Estimates for ideal, clean interfaces

{"formula": "Fm-3m NaBr(110) on P4/mmm K2PtCl4(201)", "xc": "ML-estimated r2SCAN+rVV10", "work of separation [J/m²]": 0.24}
{"formula": "monoclinic Pd₇Se₂(10-1) grown on cubic SrO(100)", "xc": "ML-estimated r2SCAN+rVV10", "remark": "this method failed a lab check: work of separation", "work of separation [J/m²]": 1.14}